Rough figures, taken from calculations and perturbed at random

bcc Ta, Mo_Ta–V_Ta complex; approximate r2SCAN; migration enthalpy (in all three dimensions): 1.89 eV
CdTe [F-43m], Te-site Cl with an adjacent Te vacancy, q = +1, zinc-blende; approximate r2SCAN (remark: The lowest form's or the saddle's largest moves, in the smaller cell and then in HSE06, add up to over 0.8 Å, so HSE06's value is less sure); diffusion barrier (in all three dimensions): 1.5 eV
Co, Ta on the Co site paired with a Co vacancy, hcp; approximate r2SCAN; kinetic barrier to long-range diffusion (in all three dimensions): 0.69 eV
SiC [F-43m], chromium migration by the interstitial mechanism, 3C, charge +1, unpaired electrons: 5; approximate r2SCAN; activation energy for migration (in all three dimensions): 3.14 eV
TaC [Fm-3m], N_i, rock-salt; approximate r2SCAN; diffusion barrier (in all three dimensions): 1.25 eV
GeO2 [P42/mnm], migration of interstitial cobalt, rutile, charge +3; approximate HSE06 (remark: At the highest saddle the closed shell isn't the lowest electronic state; If the spin changes on the way, to 4 unpaired electrons, the barrier in r2SCAN in the smaller cell could be as low as 1.75 eV; If the spin changes on the way, to 2 unpaired electrons, the barrier in r2SCAN could be as low as 1.59 eV; If the spin changes on the way, to 2 unpaired electrons, the barrier in HSE06 could be as low as 1.46 eV); kinetic barrier to long-range diffusion (along [1 -1 0]): 2.54 eV
Al2O3, +1 state of the Fe interstitial, θ-phase, unpaired electrons: 3; approximate r2SCAN; energy barrier for diffusion (excluding formation) (along [0 1 0]): 0.1 eV
monoclinic HfO2, Zr_i [+4]; approximate r2SCAN; migration barrier (along [1 0 0]): 2.61 eV
Y2O3 [Ia-3], Y-site Hf with an adjacent Y vacancy in charge state -2, bixbyite; approximate HSE06; diffusion barrier (in all three dimensions): 3.06 eV
HfZrO4 [Pc], W migration by the interstitial mechanism, ordered ferroelectric, charge +2; approximate r2SCAN; long-range migration barrier (along [0 0 1]): 2.6 eV
fcc Ni, vacancy-assisted Si on Ni sites (with V_Ni); approximate r2SCAN; migration barrier (in all three dimensions): 1.55 eV
ZnTe [F-43m], In migration by the vacancy mechanism, zinc-blende, on Zn's site, paired with a vacancy of Zn, charge -1; approximate r2SCAN; diffusion barrier (in all three dimensions): 1.39 eV
ZnO, diffusing Co interstitials in charge state +2, wurtzite, unpaired electrons: 3; approximate r2SCAN; activation energy for migration (within the (0 0 1) plane): 0.34 eV
Si3N4, +2 state of Hf on interstitial sites, β-phase, unpaired electrons: 2; approximate r2SCAN; kinetic barrier to long-range diffusion (along [0 0 1]): 0.79 eV
YOF [R-3m], Br interstitial, q = -1, rhombohedral; approximate r2SCAN (remark: In r2SCAN a form with the displaced host atom further from the guest, or the host further rearranged, lies up to 0.3 eV below the lowest compact form); migration energy (within the (0 0 1) plane): 1.13 eV
HfSiO4 [I41/amd], P migration by the interstitial mechanism, zircon-type, charge +5; approximate r2SCAN (remark: r2SCAN's barrier changed by -0.31 eV from the smaller supercell to the larger, so it may not be converged in the cell's size; In r2SCAN a form with the displaced host atom further from the guest, or the host further rearranged, lies up to 0.6 eV below the lowest compact form); migration barrier (along [0 0 1]): 1.28 eV